A H_i center in CaAgScS3 (space group P21/m, no. 11) (Δμ at the growth limit of lowest defect ΔHf) was studied in ML-r²SCAN with HSE06 band edges (remark: further charges may be stable), where its E_form at the VBM (q = -1) equals 3.16 eV. A H_i center in CdBeS2 (space group I-42d, no. 122) (Δμ at the growth limit of lowest defect ΔHf) was studied in ML-r²SCAN with HSE06 band edges (remark: further charges may be stable), where its E_form at the VBM (q = -1) equals 4.54 eV. A Sn_Te center in TeO2 (space group P212121, no. 19) (Δμ at the growth limit of lowest defect ΔHf) was studied in ML-r²SCAN with HSE06 band edges (remark: further charges may be stable), where its E_form at the VBM (q = -1) equals 4.75 eV. Within ML-r²SCAN with HSE06 band edges, interstitial Cu in NaCuO (space group I4/mmm) (in the growth that favours it most) (remark: further charges may be stable) is found to have an E_form at the VBM (q = -1) of 3.27 eV.